Machine-learning estimates, not calculations

compound, space group, system, functional, remark, result
rutile stannic oxide, P42/mnm, complex of a magnesium-for-tin substitution and a zirconium-for-tin substitution, ML-estimated HSE, shallow levels aren't counted, (-/2-) CTL below the CBM 1.42 eV
cubic yttria, Ia-3, complex of a lutetium-for-yttrium substitution and an oxygen-on-yttrium antisite defect, ML-HSE, shallow levels aren't counted, (2-/3-) CTL below the CBM 1.64 eV
β-Si3N4, P63/m, C on Si's site next to Ta on Si's site, ML-estimated HSE, shallow levels aren't counted, (2+/+) CTL below the CBM 5.75 eV
IGZO (InGaZnO4), P2/m, "complex of a silicon-for-zinc substitution and a zirconium-for-zinc substitution, ordered arrangement of the alloy atoms", ML-predicted HSE, shallow levels aren't counted, (4+/2+) CTL below the CBM 0.14 eV
magnesia (MgO), -, complex of a hafnium-for-magnesium substitution and an iodine-for-oxygen substitution, ML-estimated HSE, shallow levels aren't counted, (3+/2+) CTL below the CBM 1.84 eV
ferroelectric orthorhombic hafnia, -, complex of a copper-for-hafnium substitution and a magnesium-for-hafnium substitution, ML-estimated HSE, shallow levels aren't counted, (0/-) CTL below the CBM 5.1 eV
diamond-cubic Ge, Fd-3m, B on Ge's site next to interstitial Be, ML-HSE, shallow levels aren't counted, (+/-) CTL below the CBM 0.19 eV
zinc telluride (ZnTe), -, complex of a tin-for-zinc substitution and a titanium-for-zinc substitution, surrogate HSE, shallow levels aren't counted, (3+/2+) CTL below the CBM 2.02 eV